{"compound": "Fm-3m CaS(100) on P-3m1 MgBr2(0001)", "method": "ML-r²SCAN+rVV10", "remark": "this method failed a lab check", "interface separation energy [J m-2]": 0.24}
{"compound": "Pm-3n W(110) on Fm-3m TaN(100)", "method": "ML-r²SCAN+rVV10", "remark": "this method failed a lab check", "interface separation energy [J m-2]": 4.12}
{"compound": "P-6m2 WN (0001) deposited on I4/mcm Ir3Si (001)", "method": "ML-r²SCAN+rVV10", "remark": "this method failed a lab check", "interface separation energy [J m-2]": 6.81}
{"compound": "Pbca HfO2(010) on Pnma NiSi(001)", "method": "ML-r²SCAN+rVV10", "remark": "this method failed a lab check", "interface separation energy [J m-2]": 2.14}